Throughout this document, values are a machine-learned model's estimates of what the named functional would produce, not calculations or measurements. Some random noise has been added.

Method: surrogate r2SCAN meta-GGA; property: work of separation after relaxation; structure: an overlayer of CuPd (110) on Mo2N (001) with 13.9 Mn atoms per square nanometre at the buried interface (remark: not checked against measurements); value: 3.92 J/m2.
According to surrogate r2SCAN meta-GGA, the minimum segregation energy (interface minus semiconductor interior, at the most favourable site) for the Pt_i defect located at the Si (001)/a-Al0.6Ti0.4O1.7 boundary (remark: an idealized interface; a learned potential made the glass) equals -0.5 eV.
The interfacial dopant segregation energy obtained with surrogate r2SCAN meta-GGA for the Ta_i defect at the interface of Ge (110) with an overlayer of Mo3Ge (remark: an idealized interface) is about -3.2 eV.
For reference, the surrogate r2SCAN+rVV10 film-substrate work of separation (including relaxation, with the impurity remaining on the surface where it is more stable) for the Co (0001)-on-LiF (001) interface carrying 0.33 ML of S (remark: this method failed a lab check: a work of adhesion's change between two substrates) is about 0.4 J/m2.
Here the binding energy (positive if they attract) (between neutral defects) for a nearest-neighbor V_O–F_i pair in sinoite (Si2N2O) is given by surrogate HSE06 hybrid DFT as about 5.79 eV.
The surrogate r2SCAN meta-GGA work of separation for Rh (111) in contact with tetragonal zirconia-structured HfO2 (001) across an interface containing N at a coverage of 0.58 ML (remark: not checked against measurements) is 0.27 J/m2.
For the Sr vacancy complexed with a Zr interstitial (V_Sr–Zr_i) in tetragonal SrTiO3 (#140), the binding energy (positive if they attract) (between neutral defects) expected from surrogate HSE06 hybrid DFT is about 8.14 eV.
According to surrogate r2SCAN+rVV10, the interfacial work of separation for Ag (111) in contact with NiSi2 (111) across an interface containing S at an areal density of 8.0 nm^-2 (remark: this method has passed no lab check, and failed one on pairs that react) equals 0.86 J/m2.
